Estimates, from a fitted model

Columns: ML-estimated shear modulus [gigapascals]; ML-estimated heat of formation [eV/atom]
MoCoV 85 -0.11
KSnCl3 (space group Pm-3m) 8.4 -1.55
CuSiNi6C4 (space group P6_3/mmc, No. 194) 64 -0.01
GeSbMo 91 -0.13
CoSiF6 36.0 -3.01
Sr2CdSb2 21.4 -0.90
Y2SrAl2O7 109 -3.65
Ho0.8La0.2B5.7 99 -0.48
ordered AlP0.5As0.5 46.0 -0.71
B2N 140 -0.68
Si0.18Al0.82 30.2 -0.03
SrFe(SiO3)2 54 -2.95
SrSnSe4Au2 11.5 -0.72
TiZnNi2Bi2 41.7 -0.29
SrNaF3 30.0 -3.70
Sn2.35Zr0.65Ni2 (space group P42/mnm) 55 -0.44
TiRh0.792Ni0.198 52 -0.64
Mg0.98Mn0.02Ge2 25.5 -0.12
PrVGe 42.9 -0.64
Zr2InO0.1N0.9 77 -1.25
TaSi 113 -0.51